Estimated by a model fitted to DFT

crystal  functional  remark  work of interfacial separation [J m⁻²]
Ag(100)/In2O3(110) stack  estimated r2SCAN+rVV10  this method failed a lab check: work of separation  1.33